Calculated results with some random noise added

compound & space group & case & theory & remark & result \\
\hline
corundum (Al2O3) & - & La on Al's site next to Y on Al's site & approximate HSE06 & - & binding energy of the complex formed via La_Al(+1) + Y_Al(+1) → La_Al–Y_Al(+2) 0.07 eV \\
monoclinic HfO2 & - & complex of a Sc_Hf substitution and Sr at a Hf site & approximate HSE06 & the host may rearrange around Sc_Hf–Sr_Hf(0); the host may rearrange around Sr_Hf(0) & binding energy (positive if they attract) (between neutral defects) 1 eV \\
monoclinic ZrO2 & - & C_O-Y_Zr pair & approximate HSE06 & - & binding energy (positive if they attract) (C_O(+3) + Y_Zr(-1) → C_O–Y_Zr(+2)) 0.86 eV \\
wurtzite AlN & P63mc & Ca_Al-V_Al pair & approximate HSE06 & Ca_Al–v_Al can rearrange into a lower defect; v_Al can rearrange into a lower defect & reaction energy gain for Ca_Al(-1) + v_Al(-1) → Ca_Al–v_Al(-2) 0.63 eV \\